Values estimated by a neural network for known or invented materials (not calculations)

Q: What does ML-r²SCAN give for rhombohedral Ba$_2$RuTeV$_6$ [#166]?
A: The width of hyperbolic range is 0.00 eV.

Task: estimate the ML-r²SCAN result for monoclinic ScLa$_2$Zn$_2$ [#8].
Answer: width of hyperbolic range 0.00 eV

Q: What does ML-r²SCAN give for rhombohedral Ti$_2$Co$_3$Al [#166]?
A: The width of hyperbolic range is 0.00 eV.

Task: estimate the ML-r2SCAN+rVV10 result for tetragonal SrSmSe [#139].
Answer: width of hyperbolic range 0.21 eV

Q: What does ML-r²SCAN give for TaNb6Al [Cmmm]?
A: The width of hyperbolic range is 0.00 eV.

Q: What does ML-r²SCAN give for tetragonal Ba$_4$Ca$_4$AlSb$_5$ [#107]?
A: The width of hyperbolic range is 0.01 eV.

Task: estimate the ML-r²SCAN result for tetragonal Cu$_2$NaAlS$_4$ [#121].
Answer: width of hyperbolic range 0.00 eV

Q: What does ML-r²SCAN give for hexagonal BaMg$_2$ZnTi [#189]?
A: The width of hyperbolic range is 0.00 eV.

Q: What does ML-r²SCAN give for TiCo3Ga2 [P4/mmm]?
A: The width of hyperbolic range is 0.00 eV.

Q: What does ML-r²SCAN give for rhombohedral Li$_{17}$Mg$_8$InAg$_4$ [#166]?
A: The width of hyperbolic range is 0.00 eV.

Task: estimate the ML-r²SCAN result for tetragonal W$_2$Nb [#139].
Answer: width of hyperbolic range 0.00 eV

Task: estimate the ML-r²SCAN result for orthorhombic LaIrSi [#44].
Answer: width of hyperbolic range 0.00 eV

Q: What does ML-r²SCAN give for tetragonal HfZrPd$_2$Cu$_2$Ho$_2$ [#115]?
A: The width of hyperbolic range is 0.00 eV.

Q: What does ML-r2SCAN+rVV10 give for hexagonal Rb$_5$Ga$_3$ [#193]?
A: The width of hyperbolic range is 0.00 eV.

Q: What does ML-r²SCAN give for monoclinic TiNi$_2$Ag$_2$ [#11]?
A: The width of hyperbolic range is 0.00 eV.

Task: estimate the ML-r²SCAN result for tetragonal Zn$_2$MoNi$_9$ [#123].
Answer: width of hyperbolic range 0.00 eV

Task: estimate the ML-r²SCAN result for tetragonal Nb$_5$SbPt$_4$ [#123].
Answer: width of hyperbolic range 0.00 eV

Q: What does ML-r²SCAN give for monoclinic Tm$_2$Zr$_4$Ni$_6$B$_3$ [#8]?
A: The width of hyperbolic range is 0.00 eV.

Task: estimate the ML-r²SCAN result for Ti11GeSi4 [I422].
Answer: width of hyperbolic range 0.00 eV

Q: What does ML-r²SCAN give for orthorhombic La$_5$Rh$_6$In [#71]?
A: The width of hyperbolic range is 0.00 eV.

Q: What does ML-r2SCAN+rVV10 give for monoclinic MgZr$_2$Se$_4$ [#10]?
A: The width of hyperbolic range is 0.73 eV.

Q: What does ML-r²SCAN give for hexagonal BiCdCu [#189]?
A: The width of hyperbolic range is 0.00 eV.

Q: What does ML-r²SCAN give for tetragonal Hf$_5$NiSi$_4$ [#83]?
A: The width of hyperbolic range is 0.00 eV.

Task: estimate the ML-r²SCAN result for tetragonal La$_2$Ru$_4$Ge$_3$P [#99].
Answer: width of hyperbolic range 0.00 eV